Rough figures, taken from calculations and perturbed at random

- cubic diamond (C), As–S complex (AsC–SC): approximate HSE (remark: As_C–S_C(0) has rearranged away from the named sites; the host may rearrange around As_C–S_C(0)) complex binding energy for Fermi energy at mid-gap (isolated defects minus complex) -0.53 eV
- 4H-SiC (space group P6<sub>3</sub>mc), B–F complex (BC–FC): approximate HSE complex binding energy for Fermi energy at mid-gap (isolated defects minus complex) 1.04 eV
- bixbyite In<sub>2</sub>O<sub>3</sub>, C–vacancy complex (CO–VO): approximate HSE complex binding energy for neutral defects (isolated defects minus complex) 1.56 eV
- CaF<sub>2</sub> (space group Fm-3m), vanadium diffusing interstitially, fluorite-type, +2 charge state, unpaired electrons: 3: approximate HSE (remark: r2SCAN's barrier changed by -0.35 eV from the smaller supercell to the larger, so it may not be converged in the cell's size) barrier to long-range migration in three dimensions 2.46 eV